According to ML-r²SCAN+rVV10, rhombohedral intermetallic BaSrNiPd (R3m) has a formation energy from the elements of -0.24 eV atom⁻¹.